These calculated values have been blurred a little, so none is exact.

The approximate r²SCAN (Ansatz, on VASP's structure) prediction for the E$_{seg}$ relative to the bulk of Sb_Si at the a-Ti$_{0.50}$Si$_{0.50}$/Si contact (sample 15, plane 2, site 4, neighbours: 1 Ti, 4 Si) is about -0.74 eV.
Based on approximate DFT-r2SCAN, the energy of the interstitial configuration in the interior of silicon, measured from the primary interface site for interstitial sodium at the interface of germanium grown on (110)-oriented silicon (1.59×10¹⁴ per cm²) is estimated at about 0.4 eV.
The short answer is that the approximate DFT-r2SCAN E$_{m}$ (3D) for Zr migration by the interstitial mechanism in GaSb (F-43m, zinc-blende, charge +1, unpaired electrons: 3) (remark: If the spin changes on the way, to 1 unpaired electrons, the barrier in r2SCAN could be as low as 1.47 eV) is 2.21 eV.
With exchange and correlation described by approximate r²SCAN with HSE06 band edges, the barrier height Φ$_{Bn}$ for the interface between NiGa and GaN (000$\bar{1}$) (remark: this method failed its lab check) is about 0.63 eV.
For the Si$_{0.75}$Ge$_{0.25}$/Si(110) heterojunction with B on an interfacial Ge or Si site (1.19×10¹⁴ per cm²) (remark: the alloy is an ordered stand-in), approximate DFT-r2SCAN gives the interface segregation energy with respect to a bulk-like site in Si$_{0.75}$Ge$_{0.25}$ as about -0.04 eV.
